# Estimates from a network trained on simulations (not first-principles results)

1. YNiZnSi2 (I-4m2): ML-r2SCAN meta-GGA estimated energy gap 0.0 eV
2. a-Si-Al-P-O-N (cation ratio Si:Al:P = 79:11:10, N/(N+O) = 0.44): ML-r2SCAN meta-GGA (remark: a learned potential made the glass) εs 6.2
3. MgBe4CN2 (R-3m): ML-r²SCANh high-frequency dielectric constant ε∞ 5.1
4. (010) monoclinic Ca2BeSi2O7 surface (#15): ML-r2SCAN meta-GGA ionization potential (IP) 5.8 eV
5. junction between InGaAs (56.25% In) and ZnCdSe (75% Zn), coherently strained to (001)-oriented InP: ML-HSE06 with spin–orbit coupling (remark: this method failed a lab check) barrier height for electrons going from In0.5625Ga0.4375As to Zn0.75Cd0.25Se 0.4 eV
6. amorphous tin hafnium lanthanum oxide (Hf/(Sn+Hf+La) = 0.12, La/(Sn+Hf+La) = 0.12): ML-r2SCAN meta-GGA (remark: a learned potential made the glass) εs 16
7. La2ZrPd9 (P4/mmm): ML-r2SCAN meta-GGA estimated energy gap 0.0 eV
8. monoclinic HgZnSeF2 (#8): ML-r2SCAN meta-GGA compression modulus 41 GPa
9. (110) tetragonal FeRh5Al4 surface (#123): ML-r2SCAN meta-GGA vacuum work function 4.9 eV
10. triclinic Ba2Cd(BO3)2 (#2): ML-r2SCAN meta-GGA average electron effective mass 0.5 m₀
11. GeSeS (Cm), temperature: 300: ML-r²SCAN+rVV10 isotopically pure average lattice thermal conductivity at 300 K (r2SCAN, BTE) 3.1 W/(m·K)
12. a-Ga–As–Te–Se (12 at.% Ga, 32 at.% As, 37 at.% Te and 19 at.% Se): ML-r2SCAN meta-GGA (remark: a learned potential made the glass) εs 20